Output of a DFT surrogate for materials that may not exist:

Calculations on Sr0.5Pb0.5Sn0.75Ti0.25O3/LaInO3, pseudomorphic on SrTiO3(001) with an ML model of a dielectric-dependent hybrid + spin-orbit coupling (remark: this method failed a lab check) yield a valence band offset ΔEv (positive if lower in the second layer) of 0.51 eV.
With an ML model of a dielectric-dependent hybrid + spin-orbit coupling, we obtain for β-(AlxGa1−x)2O3 (x = 0.125)/β-Al0.25In0.5Ga1.25O3, pseudomorphic on β-AlIn0.25Ga0.75O3(010) (remark: this method failed a lab check) a valence band offset ΔEv (positive if lower in the second layer) of -0.14 eV.
With an ML model of a dielectric-dependent hybrid + spin-orbit coupling, we obtain for LaAlxSc1−xO3 (x = 0.25)/Ba0.5Ca0.5Zr0.25Hf0.75O3, pseudomorphic on Ba0.5Pb0.5TiO3(001) (remark: this method failed a lab check) a valence band offset ΔEv (positive if lower in the second layer) of 0.59 eV.
Calculations on β-Al1.25In0.25Ga0.5O3/β-Al0.25In0.5Ga1.25O3 on β-Al1.5In0.5O3(−201) with an ML model of a dielectric-dependent hybrid + spin-orbit coupling (remark: this method failed a lab check) yield a valence band offset ΔEv (positive if lower in the second layer) of -0.53 eV.
With an ML model of a dielectric-dependent hybrid + spin-orbit coupling, we obtain for BaxSr1−xTiO3 (x = 0.5)/Ba0.5Ca0.5Zr0.25Hf0.75O3, pseudomorphic on NdScO3(001) (remark: this method failed a lab check) a valence band offset ΔEv (positive if lower in the second layer) of 0.88 eV.
With an ML model of a dielectric-dependent hybrid + spin-orbit coupling, we obtain for β-(AlxGa1−x)2O3 (x = 0.75)/β-Al1.25In0.25Ga0.5O3, pseudomorphic on β-AlGaO3(001) (remark: this method failed a lab check) a valence band offset ΔEv (positive if lower in the second layer) of -0.15 eV.
Calculations on AgTaO3/KSbO3 on SrTiO3(001) with an ML model of a dielectric-dependent hybrid + spin-orbit coupling (remark: this method failed a lab check) yield a valence band offset ΔEv (positive if lower in the second layer) of 0.92 eV.
Calculations on β-(InxGa1−x)2O3 (x = 0.125)/β-Al1.25In0.5Ga0.25O3, pseudomorphic on β-Al2O3(010) with an ML model of a dielectric-dependent hybrid + spin-orbit coupling (remark: this method failed a lab check) yield a valence band offset ΔEv (positive if lower in the second layer) of 0.12 eV.
Calculations on NaSbO3/LaAl0.75Y0.25O3 on SrZr0.5Ti0.5O3(001) with an ML model of a dielectric-dependent hybrid + spin-orbit coupling (remark: this method failed a lab check) yield a valence band offset ΔEv (positive if lower in the second layer) of -0.54 eV.
With an ML model of a dielectric-dependent hybrid + spin-orbit coupling, we obtain for BaTiO3/PbSnO3, pseudomorphic on SrTiO3(001) (remark: this method failed a lab check) a valence band offset ΔEv (positive if lower in the second layer) of -0.22 eV.
Calculations on NaSbO3/YScO3 on KTaO3(001) with an ML model of a dielectric-dependent hybrid + spin-orbit coupling (remark: this method failed a lab check) yield a valence band offset ΔEv (positive if lower in the second layer) of -0.64 eV.
Calculations on PbTiO3/SrxPb1−xHfO3 (x = 0.5), pseudomorphic on KTaO3(001) with an ML model of a dielectric-dependent hybrid + spin-orbit coupling (remark: this method failed a lab check) yield a valence band offset ΔEv (positive if lower in the second layer) of 0.27 eV.
With an ML model of a dielectric-dependent hybrid + spin-orbit coupling, we obtain for β-(AlxGa1−x)2O3 (x = 0.375)/β-(AlxGa1−x)2O3 (x = 0.625), pseudomorphic on β-Al0.25In0.25Ga1.5O3(−201) (remark: this method failed a lab check) a valence band offset ΔEv (positive if lower in the second layer) of 0.17 eV.
With an ML model of a dielectric-dependent hybrid + spin-orbit coupling, we obtain for LaInO3/PbSnO3, pseudomorphic on SrZrO3(001) (remark: this method failed a lab check) a valence band offset ΔEv (positive if lower in the second layer) of -0.40 eV.
Calculations on Ba0.5Sr0.5ZrO3/SrZrO3 on Ba0.5Pb0.5Hf0.5Ti0.5O3(001) with an ML model of a dielectric-dependent hybrid + spin-orbit coupling (remark: this method failed a lab check) yield a valence band offset ΔEv (positive if lower in the second layer) of 0.06 eV.
With an ML model of a dielectric-dependent hybrid + spin-orbit coupling, we obtain for KTaO3/LaScO3, pseudomorphic on Sr0.5Ca0.5ZrO3(001) (remark: this method failed a lab check) a valence band offset ΔEv (positive if lower in the second layer) of 0.07 eV.
With an ML model of a dielectric-dependent hybrid + spin-orbit coupling, we obtain for BaSnO3/LaLuxY1−xO3 (x = 0.75), pseudomorphic on SrTiO3(001) (remark: this method failed a lab check) a valence band offset ΔEv (positive if lower in the second layer) of -1.23 eV.
Calculations on YGaO3/K0.5Na0.5TaO3 on SrHfO3(001) with an ML model of a dielectric-dependent hybrid + spin-orbit coupling (remark: this method failed a lab check) yield a valence band offset ΔEv (positive if lower in the second layer) of -0.09 eV.
With an ML model of a dielectric-dependent hybrid + spin-orbit coupling, we obtain for KTaxNb1−xO3 (x = 0.5)/KNbO3, pseudomorphic on PbSnO3(001) (remark: this method failed a lab check) a valence band offset ΔEv (positive if lower in the second layer) of -0.08 eV.
Calculations on β-(AlxGa1−x)2O3 (x = 0.75)/β-Al0.5In0.25Ga1.25O3, pseudomorphic on β-Al1.5Ga0.5O3(001) with an ML model of a dielectric-dependent hybrid + spin-orbit coupling (remark: this method failed a lab check) yield a valence band offset ΔEv (positive if lower in the second layer) of -0.43 eV.
With an ML model of a dielectric-dependent hybrid + spin-orbit coupling, we obtain for PbTiO3/LaAlxGa1−xO3 (x = 0.5), pseudomorphic on BiLuO3(001) (remark: this method failed a lab check) a valence band offset ΔEv (positive if lower in the second layer) of 0.94 eV.
With an ML model of a dielectric-dependent hybrid + spin-orbit coupling, we obtain for PbHfO3/SrHfxSn1−xO3 (x = 0.75), pseudomorphic on LaLuO3(001) (remark: this method failed a lab check) a valence band offset ΔEv (positive if lower in the second layer) of 1.21 eV.
Calculations on NaTa0.25Sb0.75O3/LaAl0.75Sc0.25O3 on CaZr0.25Hf0.75O3(001) with an ML model of a dielectric-dependent hybrid + spin-orbit coupling (remark: this method failed a lab check) yield a valence band offset ΔEv (positive if lower in the second layer) of -0.52 eV.
Calculations on BiLuO3/SrZrxHf1−xO3 (x = 0.75), pseudomorphic on Sr0.5Pb0.5Hf0.5Sn0.5O3(001) with an ML model of a dielectric-dependent hybrid + spin-orbit coupling (remark: this method failed a lab check) yield a valence band offset ΔEv (positive if lower in the second layer) of 1.36 eV.
Calculations on β-(InxGa1−x)2O3 (x = 0.125)/β-Al1.25In0.5Ga0.25O3, pseudomorphic on β-Al0.75Ga1.25O3(010) with an ML model of a dielectric-dependent hybrid + spin-orbit coupling (remark: this method failed a lab check) yield a valence band offset ΔEv (positive if lower in the second layer) of 0.11 eV.
Calculations on β-Al1.25In0.5Ga0.25O3/β-AlInxGa1−xO3 (x = 0.25), pseudomorphic on β-Al0.5In0.25Ga1.25O3(−201) with an ML model of a dielectric-dependent hybrid + spin-orbit coupling (remark: this method failed a lab check) yield a valence band offset ΔEv (positive if lower in the second layer) of 0.15 eV.
Calculations on YInO3/SrZrO3, pseudomorphic on Ba0.5Pb0.5TiO3(001) with an ML model of a dielectric-dependent hybrid + spin-orbit coupling (remark: this method failed a lab check) yield a valence band offset ΔEv (positive if lower in the second layer) of 0.71 eV.
Calculations on β-AlGaO3/β-Ga2O3 on β-Ga2O3(001) with an ML model of a dielectric-dependent hybrid + spin-orbit coupling (remark: this method failed a lab check) yield a valence band offset ΔEv (positive if lower in the second layer) of -0.10 eV.
Calculations on KTaO3/SrxCa1−xHfO3 (x = 0.5), pseudomorphic on CaZrO3(001) with an ML model of a dielectric-dependent hybrid + spin-orbit coupling (remark: this method failed a lab check) yield a valence band offset ΔEv (positive if lower in the second layer) of 0.31 eV.
With an ML model of a dielectric-dependent hybrid + spin-orbit coupling, we obtain for SrSnxTi1−xO3 (x = 0.75)/SrTixGe1−xO3 (x = 0.25), pseudomorphic on BiScO3(001) (remark: this method failed a lab check) a valence band offset ΔEv (positive if lower in the second layer) of -0.65 eV.
With an ML model of a dielectric-dependent hybrid + spin-orbit coupling, we obtain for β-Al0.5In0.25Ga1.25O3/β-AlInxGa1−xO3 (x = 0.25), pseudomorphic on β-Ga2O3(010) (remark: this method failed a lab check) a valence band offset ΔEv (positive if lower in the second layer) of 0.18 eV.
With an ML model of a dielectric-dependent hybrid + spin-orbit coupling, we obtain for NaTaxSb1−xO3 (x = 0.25)/PbTiO3, pseudomorphic on PbSnO3(001) (remark: this method failed a lab check) a valence band offset ΔEv (positive if lower in the second layer) of -1.47 eV.